# Values estimated by a neural network for known or invented materials (not simulated directly)

Compound & Symmetry & Case & Functional & Result \\
\hline
Co3Ni2Ga6 & P-3m1 & (0001) surface & ML-r2SCAN & DFT-r2SCAN adsorption energy of atomic fluorine -0.64 eV \\
PdH6C4O4 & P21/m & (001) surface & ML-r2SCAN & DFT-r2SCAN adsorption energy of atomic hydrogen 0.53 eV \\
rhombohedral TlHf$_5$C$_4$ (11$\bar{2}$6) & R$\bar{3}$m & - & an ML model of the study of adsorption in HSE06+D4 (starting from r2SCAN's structures) & E$_{ads}$(Cl) from HSE06+D4 -2.89 eV \\
orthorhombic MgPt$_2$ (1 1 0) & Immm & - & an ML model of the study of adsorption in HSE06+D4 (starting from r2SCAN's structures) & E$_{ads}$(H) from HSE06+D4 -0.78 eV \\